Machine-learning estimates, not calculations

* monoclinic HfO2 (space group P21/c), nearest-neighbor pair of interstitial Cr and Sn in place of one Hf atom: ML-HSE06 (remark: shallow levels aren't counted) transition level above valence band (0/-1) 4.39 eV